Ca2RhAsO6 (P1, #1) / ML-r²SCAN (remark: without LO-TO splitting) / top zone-centre optical mode: 704 cm-1
dysprosium niobate (P2/c, #13) / ML-HSE (remark: without LO-TO splitting) / top zone-centre optical mode: 819 cm-1
ZnIn2GeO6 (R3, #146) / ML-r²SCAN (remark: without LO-TO splitting) / top zone-centre optical mode: 664 cm-1
CaFe2O4-type strontium indate / ML-GGA-PBEsol (remark: without LO-TO splitting) / top zone-centre optical mode: 597 cm-1
Sc4AuC2S (P-6m2) / ML-r²SCAN (remark: without LO-TO splitting) / top zone-centre optical mode: 526 cm-1
barium orthostannate (P4_2/ncm, #138) / ML-r²SCAN (remark: without LO-TO splitting) / top zone-centre optical mode: 681 cm-1
silicon diarsenide (Pbam, #55) / ML-r²SCAN+rVV10 (remark: without LO-TO splitting) / top zone-centre optical mode: 446 cm-1
Hf3MnGa6Pb7O27 (Cmm2) / ML-HSE (remark: without LO-TO splitting) / top zone-centre optical mode: 793 cm-1
BaPd2C6 (R3, #146) / ML-r²SCAN (remark: without LO-TO splitting) / top zone-centre optical mode: 2027 cm-1
Na4Ga3Hf3O12I (P-1, #2) / ML-r²SCAN (remark: without LO-TO splitting) / top zone-centre optical mode: 835 cm-1
Ca4SnB3Te8 (P-3m1) / ML-r²SCAN (remark: without LO-TO splitting) / top zone-centre optical mode: 744 cm-1
SnCr2H12 (P-1, #2) / ML-r²SCAN+U+rVV10 (remark: without LO-TO splitting) / top zone-centre optical mode: 2337 cm-1
IrGa2 (Fm-3m) / ML-r²SCAN (remark: without LO-TO splitting) / top zone-centre optical mode: 186 cm-1
Ba2CaO3 (Immm, #71) / ML-r²SCAN (remark: without LO-TO splitting) / top zone-centre optical mode: 375 cm-1
BaCa2Ge3O9 (P-1, #2) / ML-r²SCAN (remark: without LO-TO splitting) / top zone-centre optical mode: 860 cm-1
Ra3BiO3Br3 (Pnma) / ML-r²SCAN+rVV10 (remark: without LO-TO splitting) / top zone-centre optical mode: 602 cm-1
KCaGa16Au8C (P-6m2, #187) / ML-r²SCAN (remark: without LO-TO splitting) / top zone-centre optical mode: 340 cm-1
Mn4SnH2Ni4Gd2O18 (P-1, #2) / ML-r²SCAN+U (remark: without LO-TO splitting) / top zone-centre optical mode: 2527 cm-1
C4Na4FeN4O6 (Pmna, #53) / ML-r²SCAN+rVV10 (remark: without LO-TO splitting) / top zone-centre optical mode: 2037 cm-1
Ga2Co(SeO3)2 (C2/m, #12) / ML-r²SCAN+U (remark: without LO-TO splitting) / top zone-centre optical mode: 748 cm-1
beryllium titanate (R-3, #148) / ML-r²SCANh (remark: without LO-TO splitting) / top zone-centre optical mode: 816 cm-1
AgCo5Se8 (Cm, #8) / ML-r²SCAN (remark: without LO-TO splitting) / top zone-centre optical mode: 289 cm-1
Ca3Ga3TaGe2O14 (C2/c, #15) / ML-r²SCAN (remark: without LO-TO splitting) / top zone-centre optical mode: 868 cm-1
BaSr2NiSi2O8 (P-3m1, #164) / ML-r²SCAN (remark: without LO-TO splitting) / top zone-centre optical mode: 1015 cm-1
Ti4Mn2N2O15 (P2/c) / ML-r²SCAN (remark: without LO-TO splitting) / top zone-centre optical mode: 1491 cm-1
Sn2GeO6 (Cm, #8) / ML-r²SCAN (remark: without LO-TO splitting) / top zone-centre optical mode: 788 cm-1
Gd3ScO6 (Cmc2_1, #36) / ML-r²SCAN (remark: without LO-TO splitting) / top zone-centre optical mode: 642 cm-1
LaPd2Cu2 (I4/mmm, #139) / ML-r²SCAN (remark: without LO-TO splitting) / top zone-centre optical mode: 208 cm-1
IrSbS4 (C2/m, #12) / ML-r²SCAN+rVV10 (remark: without LO-TO splitting) / top zone-centre optical mode: 362 cm-1
CaSc3AgTe6As2 (I-42d, #122) / ML-r²SCAN+rVV10 (remark: without LO-TO splitting) / top zone-centre optical mode: 239 cm-1
ordered NiGa0.75Al1.25O4 (R32, #155) / ML-HSE (remark: without LO-TO splitting) / top zone-centre optical mode: 796 cm-1
K4YAc3O8 (R-3m) / ML-r²SCANh (remark: without LO-TO splitting) / top zone-centre optical mode: 485 cm-1